A fitted model's guesses for known or invented materials:

Compound, Symmetry, System, Method, Result
La₃Mg₃Ir, #227, -, ML-r²SCAN, ρ·λ 30.8 ×10⁻¹⁶ Ω m²
ordered Hf₀.₅Zr₀.₅Ga, #38, -, ML-r²SCAN, volume per atom 18.7 Å3/atom
RbKNaAs, #11, -, ML-r2SCAN+rVV10 shifted to the HSE06 gap, birefringence at 589 nm 0.29
Si44H30N4, P-1, -, ML-r2SCAN+rVV10, DOS effective mass m_d* of the conduction band 2.12 m0
NaNiPaSe₃, #63, evaluated at temperature T = 300 K, ML-r²SCAN, cutoff frequency for 90% of the phonon heat transport 108 cm^-1
K15Ta3H5S4NO24, P21, -, ML-r2SCAN+rVV10, E-modulus 43.7 GPa
Ba₂CuAu₄Sn₃, #25, -, ML-r²SCAN, free-carrier plasma energy without interband screening 3.95 eV
Zn2Si2As3P, C2, -, ML-r²SCAN, largest squared electromechanical coupling factor for thickness-shear vibration 0.1 %
ordered Ca₄Hf₁.₅Ti₁.₅GeN₈, #22, -, ML-r²SCAN, bulk modulus of elasticity 149 GPa
NaSn₂(AsO₄)₃, #148, -, ML-r2SCAN shifted to the HSE06 gap, "E_onset (direct absorption, α = 1/μm) 5.21 eV"
Fe(110)–V-terminated SrVO₃(001) interface, -, -, ML-r2SCAN+rVV10, interface distance d_int 1.72 angstrom
Na6Nb2Bi3Mo3PO24, Ibca, -, ML-r²SCAN, cohesive energy with SOC 5.02 eV/atom
Ba3(CO3)Cl4, P31, (10-10) surface, ML-r²SCAN, E_SS − E_V (filled surface states) 0.417 eV
RbMnBrCl₆, #8, -, ML-r2SCAN+U+rVV10, valence band DOS mass 5.7 m0
Sr₃NdH₉, #51, -, ML-r²SCAN, cohesive energy E_c 2.90 eV/atom
Ca₂NI, #166, -, ML-r2SCAN shifted to the HSE06 gap, refractive index n_c at 589 nm 2.36